Estimates, from a fitted model

For each compound: ML-estimated static relative permittivity; ML-estimated band gap [eV]; ML-estimated α_L [ppm/°C]
Ba$_2$YbNbCe$_{0.0176}$Pr$_{0.0004}$O$_{6.036}$: 34.5 3.87 8.5
PtS$_{1.92}$O$_{0.08}$ (#164): 16.6 0.92 9.8
GaAl$_3$Te$_4$: 10.0 1.98 14.8
YSiTaO$_6$: 18.5 4.75 5.0
Fe$_2$ScO$_4$: 19.5 0.73 8.2
BiSr$_4$B$_3$O$_{10}$: 14.5 3.63 12.5
Ca2EuNbO6: 27.4 3.25 9.1
NaK$_2$H$_4$S$_2$NO$_8$: 6.0 6.50 30.6